Surrogate-model predictions

| crystal | space group | case | theory | migration barrier [eV] |
|---|---|---|---|---|
| 4H-SiC | #186 | indium hopping between interstitial positions, q = +3 | ML-estimated r²SCAN | 2.22 |